At the ML-r2SCAN+rVV10 level, 2L-RbF(H<sub>2</sub>O)<sub>2</sub> (remark: this method failed a lab check) shows a reversible work of separation per unit interface area of 0.551 J/m2. At the ML-r2SCAN+rVV10 level, 2L-SrHI (remark: this method failed a lab check) shows a reversible work of separation per unit interface area of 0.251 J/m2. According to ML-r2SCAN+rVV10, 2L-InS (remark: this method failed a lab check) has a reversible work of separation per unit interface area of 0.244 J/m2. According to ML-r2SCAN+rVV10, the Cr<sub>2</sub>Te<sub>5</sub> bilayer (space group No. 15) (remark: this method failed a lab check) has a reversible work of separation per unit interface area of 0.463 J/m2. At the ML-r2SCAN+rVV10 level, 2L-NaNbCl<sub>6</sub> (remark: this method failed a lab check) shows a reversible work of separation per unit interface area of 0.219 J/m2. At the ML-r2SCAN+rVV10 level, bilayer LuCI (remark: this method failed a lab check) shows a reversible work of separation per unit interface area of 0.266 J/m2. According to ML-r2SCAN+rVV10, bilayer LaGeI (remark: this method failed a lab check) has a reversible work of separation per unit interface area of 0.230 J/m2. At the ML-r2SCAN+rVV10 level, 2L-Ta<sub>2</sub>AgF<sub>12</sub> (remark: this method failed a lab check) shows a reversible work of separation per unit interface area of 0.259 J/m2. According to ML-r2SCAN+rVV10, 2L-WFeCl<sub>5</sub> (remark: this method failed a lab check) has a reversible work of separation per unit interface area of 0.214 J/m2. According to ML-r2SCAN+rVV10, 2L-VMn<sub>2</sub>Nb<sub>3</sub> (remark: this method failed a lab check) has a reversible work of separation per unit interface area of 0.410 J/m2. According to ML-r2SCAN+rVV10, 2L-FeCl<sub>2</sub> (remark: this method failed a lab check) has a reversible work of separation per unit interface area of 0.207 J/m2. At the ML-r2SCAN+rVV10 level, bilayer CaAsTe3 (remark: this method failed a lab check) shows a reversible work of separation per unit interface area of 0.301 J/m2. At the ML-r2SCAN+rVV10 level, bilayer InAgCl4 (remark: this method failed a lab check) shows a reversible work of separation per unit interface area of 0.216 J/m2. According to ML-r2SCAN+rVV10, 2L-Nd<sub>2</sub>GeI<sub>2</sub> (remark: this method failed a lab check) has a reversible work of separation per unit interface area of 0.212 J/m2. According to ML-r2SCAN+rVV10, bilayer InHSe3 (remark: this method failed a lab check) has a reversible work of separation per unit interface area of 0.271 J/m2. At the ML-r2SCAN+rVV10 level, 2L-TaNi<sub>2</sub>SBr (remark: this method failed a lab check) shows a reversible work of separation per unit interface area of 0.330 J/m2. According to ML-r2SCAN+rVV10, 2L-Zr<sub>2</sub>Te<sub>3</sub> (remark: this method failed a lab check) has a reversible work of separation per unit interface area of 0.364 J/m2. According to ML-r2SCAN+rVV10, 2L-Cu<sub>3</sub>S<sub>4</sub> (remark: this method failed a lab check) has a reversible work of separation per unit interface area of 0.427 J/m2. At the ML-r2SCAN+rVV10 level, 2L-Mg<sub>2</sub>Al<sub>2</sub>Se<sub>5</sub> (remark: this method failed a lab check) shows a reversible work of separation per unit interface area of 0.239 J/m2. According to ML-r2SCAN+rVV10, 2L-NiTe (remark: this method failed a lab check) has a reversible work of separation per unit interface area of 0.607 J/m2. At the ML-r2SCAN+rVV10 level, 2L-PdTeSe (remark: this method failed a lab check) shows a reversible work of separation per unit interface area of 0.597 J/m2. According to ML-r2SCAN+rVV10, 2L-La<sub>5</sub>As<sub>2</sub>Te<sub>4</sub> (remark: this method failed a lab check) has a reversible work of separation per unit interface area of 0.302 J/m2. At the ML-r2SCAN+rVV10 level, 2L-FeTe (remark: this method failed a lab check) shows a reversible work of separation per unit interface area of 0.324 J/m2. According to ML-r2SCAN+rVV10, 2L-CdC<sub>4</sub>N<sub>2</sub>H<sub>4</sub>Cl<sub>2</sub> (remark: this method failed a lab check) has a reversible work of separation per unit interface area of 0.323 J/m2.